These calculated values have been blurred a little, so none is exact

α-Al2O3, Ga on the Al sublattice directly beside a vacancy left by a missing O atom by approximate HSE06 → binding energy (positive if they attract) (Ga_Al(0) + v_O(0) → Ga_Al–v_O(0)) 1.51 eV
ferroelectric orthorhombic HfO2, nearest-neighbour configuration of F substituting for O and a vacancy left by a missing O atom by approximate HSE06 → binding energy (positive if they attract) (F_O(-1) + v_O(-2) → F_O–v_O(-3)) 0.65 eV